A fitted model's guesses.

crystal & space group & method & rms Fermi velocity [×10⁵ m/s] \\
\hline
Sn4CuIr2 & R-3m & ML-DFT-r2SCAN & 8.0 \\
Ga3MnSr2S8 & R-3m & ML-DFT-r2SCAN & 1.66 \\
Ga2Au2Mg2Y & R-3m & ML-DFT-r2SCAN & 7.24 \\
Co2Si2Ni2PtRh2 & P63/mmc & ML-DFT-r2SCAN & 3.18 \\
InFe4Ru & F-43m & ML-DFT-r2SCAN & 3.85 \\
Ta2Fe2Co3Cu & Amm2 & ML-DFT-r2SCAN & 2.38 \\
Au6LaPr2 & P6/mmm & ML-DFT-r2SCAN & 5.11 \\
ScIrCo2Mg & I-43m & ML-DFT-r2SCAN & 3.34 \\
GaAuFeGe & F-43m & ML-DFT-r2SCAN & 5.07 \\
Ag2CoCa8 & C2/m & ML-r2SCAN+rVV10 & 3.06 \\
Tl3Pd5 & Pmma & ML-DFT-r2SCAN & 5.12 \\
Ca4Zr5Bi3 & Cm & ML-DFT-r2SCAN & 2.60 \\